Predictions of a model fitted to DFT for known or invented materials (not simulated directly)

Formula, Symmetry, Case, Method, Remark, Result
LuVO4, I41/a, "Mg dopant on a Lu site, in the growth limit that most favours this defect", ML-r²SCAN with HSE06 band edges, further charges may be stable, ΔH_f (E_F = E_VBM + E_g/2) 1.08 eV
film of Pmc21 InGaN2(100) [wurtzite (11-20)] on P63/mmc BN(0001), -, -, ML-r²SCAN+rVV10 with HSE06 band edges, -, valence band offset of InGaN2 with respect to BN 0.84 eV
Cr(110) in contact with Si-terminated La2SiO5(010) (X1 oxyorthosilicate type), -, -, ML-r²SCAN+rVV10 with HSE06 band edges, -, E_c − E_F at the interface 1.84 eV
Ti7O9N2, C2/m, -, ML-r²SCAN, -, plasma frequency 2.10 eV
film of R-3m GeSb2Te4(0001) on P21/c Pb2O3(10-2), -, -, ML-r²SCAN+rVV10 with HSE06 band edges, -, valence band offset of GeSb2Te4 with respect to Pb2O3 1.60 eV
amorphous 94GeO2·6SiO2, -, -, ML-r²SCAN+rVV10, a learned potential made the glass, elastic modulus 44.2 GPa
Hf3Y on amorphous Al2O3, -, -, ML-r²SCAN, a learned potential made the glass, work per unit area to separate the interface without relaxation 3.69 J m-2
Pb(TeO3)2, P21/c, at a temperature of 300 K, ML-r²SCAN, -, lattice thermal conductivity without isotope scattering 1.90 W m-1 K-1
(010)-oriented Hf9MnGa2PdRu4 surface, Cm, -, ML-r²SCAN, -, E_surf 2.09 J m-2
(60-1)-oriented Rh2Co13 surface, C2/m, -, ML-r²SCAN, -, E_surf 2.33 J m-2
Ti4Al2Zn5Ga4Ag2, P42/mmc, -, ML-r²SCAN, -, modulus of rigidity 66 GPa
a-Si0.87Sc0.08Al0.05O1.456N0.32, -, -, ML-HSE, a learned potential made the glass, estimated gap with tail states 4.68 eV
(20-1)-oriented CrSb2S6 surface, C2/m, -, ML-r²SCAN, -, E_surf 0.09 J m-2
Y2Ni2Cr3, Pm, -, ML-r²SCAN, -, E_form -0.06 eV per atom
amorphous Si43La31Mo26 oxide, -, -, ML-HSE, a learned potential made the glass, estimated gap with tail states 4.49 eV
MgCd2ZnTe4, I-4, Li dopant on a Mg site, ML-r²SCAN+rVV10 with HSE06 band edges, further charges may be stable, (0/-) thermodynamic transition level above the valence band edge 0.11 eV
(110)-oriented pyrochlore Gd2Ge2O7 surface, -, -, ML-r²SCAN, -, ionization potential 5.34 eV
BL Sb2Se2O, -, -, ML-r²SCAN+rVV10, this method failed a lab check, reversible work of separation per unit interface area 0.327 J m-2
Hf4C3N, R-3m, "C and N on each other's sites, charge: 0", ML-r²SCAN, -, defect formation energy E_form of a closely spaced antisite pair -0.03 eV
amorphous 75SiO2·15.6La2O3·5Bi2O3·4.4Al2O3, -, -, ML-r²SCAN+rVV10, a learned potential made the glass, elastic modulus 69 GPa
Ag2AuGe, Pmm2, "neutral vacancy on the Ge sublattice, at the Ge-rich extreme", ML-r²SCAN, -, defect formation energy 0.24 eV
Li2Al4Te7, C2, "neutral vacancy on the Al sublattice, at the Al-rich extreme", ML-r²SCAN, -, defect formation energy 3.25 eV
Lu2Pd2Pb, P4/mbm, (201) surface, ML-RPBE, -, ΔE_ads(NH) at the RPBE level -0.40 eV
CsCuF3, C2/m, -, ML-r²SCAN+rVV10, -, E_form -2.39 eV per atom